# Estimates from a network trained on simulations for real and hypothetical materials (not simulated directly)

Calculations on the (2 0 -1) surface of Sn2OIF (space group P2_1/c, #14) (from the bulk band edges) with ML-r2SCAN+rVV10 yield an IP of 5.45 eV.
With ML-HSE06, we obtain for the (110) surface of Rb2O (space group Fm-3m) (from the bulk band edges) an IP of 2.71 eV.
With ML-r2SCAN, we obtain for the (0 3 2) surface of Rb4CdW2O6F6 (space group Pmmn, #59) (from the bulk band edges) an IP of 6.31 eV.
Calculations on the (201) surface of C12H6KN4O2W (space group P21/m) (from the bulk band edges) with ML-HSE06 yield an IP of 5.36 eV.
Calculations on the (1 0 -2) surface of C18H12N2NiS2 (space group P2_1/c, #14) (from the bulk band edges) with ML-r2SCAN+rVV10 yield an IP of 4.73 eV.
With ML-r2SCAN, we obtain for the (10-10) surface of CaZrTeO6 (space group P-31c, #163) (from the bulk band edges) an IP of 6.77 eV.
Calculations on the (0001) surface of Al3VO7 (space group R3m, #160) (from the bulk band edges) with ML-HSE06 yield an IP of 9.72 eV.
Calculations on the (3 1 0) surface of Cu2MoO4 (space group P4/nbm, #125) (from the bulk band edges) with ML-HSE06 yield an IP of 6.30 eV.